crystal; symmetry; theory; ionization energy [eV]
Cu₂HgGeTe₄(010) surface; Pc; ML-r2SCAN meta-GGA; 4.80